# Approximate values from a learned model for possibly hypothetical materials (not calculations)

ML-r2SCAN+rVV10 with HSE06 band edges run on NdRbO₂ (R3̄m), Rbᵢ defect, at the chemical potential limit most favorable to the defect (remark: further charges may be stable) finished: formation energy with the Fermi level at midgap = 3.0 eV
ML-r2SCAN with HSE06 band edges run on Mg4ZrN4 (P-1), Ni on Zr's site, in the growth that favours it most (remark: further charges may be stable) finished: formation energy with the Fermi level at midgap = 2.6 eV